Machine-learning estimates, not calculations

We ran estimated r²SCAN+rVV10 on a film of PtGe(101) on Ir(100) and found that its work per unit area to separate the interface into two free surfaces is 3.91 J/m2.
When a film of NiAs(10-10) on PdSe2(001) is calculated with estimated r²SCAN+rVV10 (remark: this method failed a lab check: work of separation), the work per unit area to separate the interface into two free surfaces is 0.45 J/m2.
We ran estimated r²SCAN+rVV10 on Fm-3m ZrN(100) on I4/mmm SnF4(001) (remark: this method failed a lab check: work of separation) and found that its work per unit area to separate the interface into two free surfaces is 2.82 J/m2.
We ran estimated r²SCAN+rVV10 on a film of Y2C3(100) on ZrGe2(010) and found that its work per unit area to separate the interface into two free surfaces is 2.26 J/m2.